{"formula": "orthorhombic ThTl3F7", "sg": "Cmcm", "xc": "ML-HSE06", "optical refractive index": 1.78}
{"formula": "hexagonal Ga2ZnMg5", "sg": "P63/mmc", "xc": "ML-r2SCAN", "single-crystal elastic constant C13 [GPa]": 26}
{"formula": "cubic K2B12I12", "sg": "Fm-3", "xc": "ML-r2SCAN", "electron polaron stabilization energy [meV]": 28}
{"formula": "rhombohedral SnMnTl2Br6", "sg": "R-3", "xc": "ML-HSE06", "predicted band gap with SOC [eV]": 2.82}
{"formula": "C4H10Cl2S2Zn", "sg": "P21/c", "xc": "ML-r2SCAN+rVV10", "longitudinal speed of sound [km/s]": 3.35}
{"formula": "monoclinic AlMgLa4", "sg": "C2/m", "xc": "ML-r2SCAN", "single-crystal elastic constant C11 [GPa]": 58}
{"formula": "monoclinic Cu7Sc7HfSr7Te21Se3", "sg": "Cc", "xc": "ML-HSEsol", "predicted smallest direct gap [eV]": 1.17}
{"formula": "orthorhombic CuPt2Ba2", "sg": "Immm", "xc": "ML-r2SCAN", "Poisson ratio (ν)": 0.339}
{"formula": "monoclinic TaAuSbS5", "sg": "C2/m", "xc": "ML-r2SCAN+rVV10", "cohesive energy of the solid [eV atom⁻¹]": 4.34}
{"formula": "orthorhombic Zn4ZrSc", "sg": "Immm", "xc": "ML-r2SCAN", "R(650 nm) [%]": 54.7}
{"formula": "La20In4Co3Ag11", "sg": "Pmma", "xc": "ML-r2SCAN", "interband imaginary permittivity ε″ at 5 eV": 5.55}
{"formula": "hexagonal Ta6O19Te2(21-30) surface", "sg": "P63/m", "xc": "ML-r2SCAN", "direction-averaged surface stress (tensile positive) [N/m]": 1.43}